# Predictions of a model fitted to DFT for possibly hypothetical materials (not simulated directly)

Task: estimate the ML-HSE06 with spin–orbit coupling result for an AlxGa1−xAs (x = 0.75)/Zn0.5625Mg0.4375S0.75Se0.25 heterostructure on a (110) GaAs substrate (remark: this method failed a lab check).
Answer: hole barrier from the first layer into the second 1.47 eV

Task: estimate the ML-HSE06 with spin–orbit coupling result for an AlAs1−xSbx (x = 0.4375)/GaAs1−xPx (x = 0.1875) heterostructure on a (001) GaAs substrate (remark: this method failed a lab check).
Answer: hole barrier from the first layer into the second 0.22 eV

Task: estimate the ML-HSE06 with spin–orbit coupling result for an InxAl1−xAs (x = 0.625)/GaAs1−xSbx (x = 0.625) heterostructure on a (001) InP substrate (remark: this method failed a lab check).
Answer: hole barrier from the first layer into the second -0.69 eV

Task: estimate the ML-HSE06 with spin–orbit coupling result for GaAs0.25P0.75/AlP on AlAs0.125P0.875(110) (remark: this method failed a lab check).
Answer: hole barrier from the first layer into the second 0.77 eV

Task: estimate the ML-HSE06 with spin–orbit coupling result for an In0.1875Al0.8125As0.125P0.875/GaP heterostructure on a (110) Ge substrate (remark: this method failed a lab check).
Answer: hole barrier from the first layer into the second -0.47 eV

Task: estimate the ML-HSE06 with spin–orbit coupling result for an InxAl1−xAs (x = 0.25)/GaAs1−xPx (x = 0.1875) heterostructure on a (110) InP substrate (remark: this method failed a lab check).
Answer: hole barrier from the first layer into the second -0.43 eV

Q: What does ML-HSE06 with spin–orbit coupling give for GaAs0.125Sb0.875/In0.25Al0.75As0.1875Sb0.8125 on GaSb(001) (remark: this method failed a lab check)?
A: The hole barrier from the first layer into the second is 0.36 eV.

Task: estimate the ML-HSE06 with spin–orbit coupling result for an InxGa1−xAs (x = 0.875)/Hg0.125Zn0.375Mg0.5Se heterostructure on a (001) InAs substrate (remark: this method failed a lab check).
Answer: hole barrier from the first layer into the second 0.93 eV